| compound | symmetry | theory | onset of direct absorption at 10 per μm [eV] |
|---|---|---|---|
| InSrF5 | C2/c | ML-r2SCAN+rVV10 shifted to the HSE06 gap | 8.19 |